1. tetragonal Ba$_{7}$SrTi$_{8}$O$_{24}$ [#107], substitutional Al impurity at the Ti site ($\mathrm{Al_{Ti}}$): an ML model of the study of a defect (r2SCAN, against HSE06's band edges, with one trapped carrier's self-interaction removed) (remark: further charges may be stable) ΔH$_{f}$ of the defect at E$_{F}$ = E$_{VBM}$ + E$_{g}$/2 in its most favorable growth limit 0.13 eV
2. Sr3CaO4 [Cmmm, No. 65], Er substituting for O, at the chemical potential limit most favorable to the defect: ML-r2SCAN with HSE06 band edges (remark: further charges may be stable) defect formation energy with E$_{F}$ halfway between the VBM and CBM 2.26 eV
3. orthorhombic Ag$_{3}$NbSe$_{2}$S$_{2}$ [#35], H in an interstitial position ($\mathrm{H_{i}}$), optimal growth conditions for forming the defect: ML-r2SCAN+rVV10 with HSE06 band edges (remark: further charges may be stable) defect formation energy with E$_{F}$ halfway between the VBM and CBM 2.19 eV
4. triclinic C$_{19}$H$_{14}$O$_{3}$ [#2], substitutional As impurity at the O site ($\mathrm{As_{O}}$), optimal growth conditions for forming the defect: ML-r2SCAN with HSE06 band edges (remark: further charges may be stable) defect formation energy with E$_{F}$ halfway between the VBM and CBM 2.24 eV
5. monoclinic Ga$_{2}$O$_{3}$ [#12], substitutional Zn impurity at the Ga site ($\mathrm{Zn_{Ga}}$): an ML model of the study of a defect (r2SCAN, against HSE06's band edges, with one trapped carrier's self-interaction removed) (remark: further charges may be stable) ΔH$_{f}$ of the defect at E$_{F}$ = E$_{VBM}$ + E$_{g}$/2 in its most favorable growth limit 1.42 eV
6. cubic K$_{2}$Se$_{2}$S [#225], substitutional Ca impurity at the K site ($\mathrm{Ca_{K}}$), optimal growth conditions for forming the defect: ML-r2SCAN+rVV10 with HSE06 band edges (remark: further charges may be stable) defect formation energy with E$_{F}$ halfway between the VBM and CBM 0.61 eV
7. La2NHI2 [Ibam], H on I's site: an ML model of the study of a defect (r2SCAN, against HSE06's band edges) (remark: further charges may be stable) ΔH$_{f}$ of the defect at E$_{F}$ = E$_{VBM}$ + E$_{g}$/2 in its most favorable growth limit 1.27 eV
8. triclinic PtSi$_{3}$P$_{2}$ [#1], substitutional Ge impurity at the P site ($\mathrm{Ge_{P}}$), optimal growth conditions for forming the defect: ML-r2SCAN with HSE06 band edges (remark: further charges may be stable) defect formation energy with E$_{F}$ halfway between the VBM and CBM 0.54 eV
9. rhombohedral Bi$_{2}$S$_{3}$ [#166], substitutional Zr impurity at the Bi site ($\mathrm{Zr_{Bi}}$), optimal growth conditions for forming the defect: ML-r2SCAN+rVV10 with HSE06 band edges (remark: further charges may be stable) defect formation energy with E$_{F}$ halfway between the VBM and CBM -0.23 eV
10. tetragonal Mg$_{4}$TeSe$_{2}$S [#115], missing S atom ($\mathrm{v_{S}}$), optimal growth conditions for forming the defect: ML-r2SCAN+rVV10 with HSE06 band edges (remark: further charges may be stable) defect formation energy with E$_{F}$ halfway between the VBM and CBM 1.42 eV
11. CdSiP$_{2}$ chalcopyrite, substitutional In impurity at the Cd site ($\mathrm{In_{Cd}}$), optimal growth conditions for forming the defect: ML-r2SCAN with HSE06 band edges (remark: further charges may be stable) defect formation energy with E$_{F}$ halfway between the VBM and CBM 0.05 eV
12. triclinic Mg$_{4}$Hg$_{8}$Te$_{2}$S$_{9}$O [#1], Ba in an interstitial position ($\mathrm{Ba_{i}}$): an ML model of the study of a defect (r2SCAN, against HSE06's band edges) (remark: further charges may be stable) ΔH$_{f}$ of the defect at E$_{F}$ = E$_{VBM}$ + E$_{g}$/2 in its most favorable growth limit 1.74 eV
13. CdGa4P4Se [R3m], Se vacancy, in the growth that favours it most: ML-r2SCAN+rVV10 with HSE06 band edges (remark: further charges may be stable) defect formation energy with E$_{F}$ halfway between the VBM and CBM 0.55 eV
14. triclinic ZnCu$_{2}$SiS$_{4}$ [#2], missing Cu atom ($\mathrm{v_{Cu}}$), optimal growth conditions for forming the defect: ML-r2SCAN with HSE06 band edges (remark: further charges may be stable) defect formation energy with E$_{F}$ halfway between the VBM and CBM -0.33 eV
15. trigonal Mg$_{2}$Al$_{2}$S$_{5}$ [#164], missing Mg atom ($\mathrm{v_{Mg}}$), optimal growth conditions for forming the defect: ML-r2SCAN with HSE06 band edges (remark: further charges may be stable) defect formation energy with E$_{F}$ halfway between the VBM and CBM 1.35 eV
16. monoclinic Bi$_{2}$Si$_{2}$O$_{7}$ [#12], H in an interstitial position ($\mathrm{H_{i}}$): an ML model of the study of a defect (r2SCAN, against HSE06's band edges) (remark: further charges may be stable) ΔH$_{f}$ of the defect at E$_{F}$ = E$_{VBM}$ + E$_{g}$/2 in its most favorable growth limit 0.45 eV